Output of a DFT surrogate for materials that may not exist (not simulated directly).

According to an ML model of a dielectric-dependent hybrid with spin–orbit coupling, LaGaO3/Ba0.5Ca0.5TiO3 on Ba0.5Ca0.5TiO3(001) (remark: this method failed a lab check) has a conduction band offset E_c(second layer) − E_c(first layer) of -2.1 eV.
According to an ML model of a dielectric-dependent hybrid with spin–orbit coupling, the junction between β-(Al₀.₂₅Ga₀.₇₅)₂O₃ and β-(Al₀.₆₂₅Ga₀.₃₇₅)₂O₃, coherently strained to (010)-oriented β-Al₀.₇₅In₀.₅Ga₀.₇₅O₃ (remark: this method failed a lab check) has a conduction band offset E_c(second layer) − E_c(first layer) of 0.8 eV.
At the ML model of a dielectric-dependent hybrid with spin–orbit coupling level, the junction between PbHfO₃ and PbZrO₃, coherently strained to (001)-oriented CaZrO₃ (remark: this method failed a lab check) shows a conduction band offset E_c(second layer) − E_c(first layer) of 0.2 eV.
According to an ML model of a dielectric-dependent hybrid with spin–orbit coupling, the junction between SrSnO₃ and AgTaO₃, coherently strained to (001)-oriented NdGaO₃ (remark: this method failed a lab check) has a conduction band offset E_c(second layer) − E_c(first layer) of -0.3 eV.
According to an ML model of a dielectric-dependent hybrid with spin–orbit coupling, La0.5Bi0.5ScO3/K0.5Ag0.5TaO3 on BaSn0.5Ti0.5O3(001) (remark: this method failed a lab check) has a conduction band offset E_c(second layer) − E_c(first layer) of -0.9 eV.
According to an ML model of a dielectric-dependent hybrid with spin–orbit coupling, the junction between PbHf₀.₂₅Ti₀.₇₅O₃ and SrHfO₃, coherently strained to (001)-oriented SrHfO₃ (remark: this method failed a lab check) has a conduction band offset E_c(second layer) − E_c(first layer) of 2.6 eV.
At the ML model of a dielectric-dependent hybrid with spin–orbit coupling level, β-In0.25Ga1.75O3/β-Al0.5In0.5GaO3 on β-AlGaO3(−201) (remark: this method failed a lab check) shows a conduction band offset E_c(second layer) − E_c(first layer) of 0.1 eV.
At the ML model of a dielectric-dependent hybrid with spin–orbit coupling level, the junction between LaGaO₃ and Ca₀.₅Pb₀.₅Zr₀.₅Sn₀.₅O₃, coherently strained to (001)-oriented Sr₀.₅Pb₀.₅SnO₃ (remark: this method failed a lab check) shows a conduction band offset E_c(second layer) − E_c(first layer) of -0.1 eV.
At the ML model of a dielectric-dependent hybrid with spin–orbit coupling level, PbZr0.25Ti0.75O3/KNbO3 on BiAl0.25Sc0.75O3(001) (remark: this method failed a lab check) shows a conduction band offset E_c(second layer) − E_c(first layer) of -0.5 eV.
According to an ML model of a dielectric-dependent hybrid with spin–orbit coupling, the junction between PbHf₀.₂₅Sn₀.₇₅O₃ and SrHf₀.₂₅Sn₀.₇₅O₃, coherently strained to (001)-oriented PrScO₃ (remark: this method failed a lab check) has a conduction band offset E_c(second layer) − E_c(first layer) of 0.7 eV.
At the ML model of a dielectric-dependent hybrid with spin–orbit coupling level, the junction between β-AlIn₀.₅Ga₀.₅O₃ and β-Al₀.₂₅In₀.₅Ga₁.₂₅O₃, coherently strained to (001)-oriented β-Al₀.₂₅Ga₁.₇₅O₃ (remark: this method failed a lab check) shows a conduction band offset E_c(second layer) − E_c(first layer) of -0.3 eV.
According to an ML model of a dielectric-dependent hybrid with spin–orbit coupling, PbTiO3/CaZrO3 on SrZr0.5Hf0.5O3(001) (remark: this method failed a lab check) has a conduction band offset E_c(second layer) − E_c(first layer) of 2.3 eV.
According to an ML model of a dielectric-dependent hybrid with spin–orbit coupling, the junction between SrSn₀.₅Ti₀.₅O₃ and NaNbO₃, coherently strained to (001)-oriented HfSnO₃ (remark: this method failed a lab check) has a conduction band offset E_c(second layer) − E_c(first layer) of -1.5 eV.
At the ML model of a dielectric-dependent hybrid with spin–orbit coupling level, the junction between SrZrO₃ and NaSbO₃, coherently strained to (001)-oriented PrScO₃ (remark: this method failed a lab check) shows a conduction band offset E_c(second layer) − E_c(first layer) of -3.2 eV.
According to an ML model of a dielectric-dependent hybrid with spin–orbit coupling, BaTiO3/SrHf0.25Sn0.75O3 on KTa0.5Nb0.5O3(001) (remark: this method failed a lab check) has a conduction band offset E_c(second layer) − E_c(first layer) of 1.4 eV.
At the ML model of a dielectric-dependent hybrid with spin–orbit coupling level, the junction between β-Al₀.₅In₀.₅GaO₃ and β-(Al₀.₇₅Ga₀.₂₅)₂O₃, coherently strained to (2̄01)-oriented β-Al₀.₂₅Ga₁.₇₅O₃ (remark: this method failed a lab check) shows a conduction band offset E_c(second layer) − E_c(first layer) of 1.2 eV.
According to an ML model of a dielectric-dependent hybrid with spin–orbit coupling, the junction between NaSbO₃ and SrSnO₃, coherently strained to (001)-oriented AgNbO₃ (remark: this method failed a lab check) has a conduction band offset E_c(second layer) − E_c(first layer) of 1.5 eV.
At the ML model of a dielectric-dependent hybrid with spin–orbit coupling level, the junction between KNbO₃ and Na₀.₅Ag₀.₅TaO₃, coherently strained to (001)-oriented KNbO₃ (remark: this method failed a lab check) shows a conduction band offset E_c(second layer) − E_c(first layer) of 0.9 eV.
At the ML model of a dielectric-dependent hybrid with spin–orbit coupling level, the junction between β-(In₀.₂₅Ga₀.₇₅)₂O₃ and β-(In₀.₁₂₅Ga₀.₈₇₅)₂O₃, coherently strained to (001)-oriented β-Ga₂O₃ (remark: this method failed a lab check) shows a conduction band offset E_c(second layer) − E_c(first layer) of 0.2 eV.
At the ML model of a dielectric-dependent hybrid with spin–orbit coupling level, the junction between β-Al₀.₇₅In₀.₅Ga₀.₇₅O₃ and β-AlIn₀.₂₅Ga₀.₇₅O₃, coherently strained to (010)-oriented β-Al₀.₅Ga₁.₅O₃ (remark: this method failed a lab check) shows a conduction band offset E_c(second layer) − E_c(first layer) of 0.7 eV.
At the ML model of a dielectric-dependent hybrid with spin–orbit coupling level, β-Al0.5Ga1.5O3/β-Al0.75In0.5Ga0.75O3 on β-AlGaO3(010) (remark: this method failed a lab check) shows a conduction band offset E_c(second layer) − E_c(first layer) of -0.7 eV.
At the ML model of a dielectric-dependent hybrid with spin–orbit coupling level, the junction between KTaO₃ and SrSn₀.₂₅Ti₀.₇₅O₃, coherently strained to (001)-oriented K₀.₅Na₀.₅Ta₀.₂₅Nb₀.₇₅O₃ (remark: this method failed a lab check) shows a conduction band offset E_c(second layer) − E_c(first layer) of 0.2 eV.
According to an ML model of a dielectric-dependent hybrid with spin–orbit coupling, the junction between β-Ga₂O₃ and β-AlGaO₃, coherently strained to (001)-oriented β-Al₁.₅In₀.₂₅Ga₀.₂₅O₃ (remark: this method failed a lab check) has a conduction band offset E_c(second layer) − E_c(first layer) of 1.0 eV.
At the ML model of a dielectric-dependent hybrid with spin–orbit coupling level, the junction between β-(Al₀.₆₂₅Ga₀.₃₇₅)₂O₃ and β-Al₀.₇₅In₀.₅Ga₀.₇₅O₃, coherently strained to (2̄01)-oriented β-Al₁.₂₅In₀.₂₅Ga₀.₅O₃ (remark: this method failed a lab check) shows a conduction band offset E_c(second layer) − E_c(first layer) of -0.9 eV.